None of the values below was calculated or measured; each is a machine-learned estimate of what the named method would yield. Some random noise has been added.

This section concerns Ga on Ge's site next to interstitial Ta in diamond-cubic Ge (Fd-3m), whose pair binding energy for neutral defects (energy released on pairing) in estimated HSE is about 1.4 eV.
Modelling H incorporated on the Ge sublattice neighboring an interstitial S atom in zinc blende SiGe (F-43m, No. 216, ordered alloy phase) with estimated HSE, one finds that the binding energy (positive if they attract) (between neutral defects) is 3.4 eV.
For a system consisting of the vacancy-dopant cluster Si2V in α-germanium after capturing a single Ti interstitial (remark: all defects neutral), the estimated HSE interstitial-to-cluster binding energy is 3.69 eV.
With estimated HSE, the attachment energy (one extra neutral interstitial joining a neutral cluster, positive if bound) for an extra Cr atom between lattice sites trapped by a vacancy decorated with two Zn on adjacent substitutional sites in diamond cubic Si (Fd-3m) is 2.2 eV.
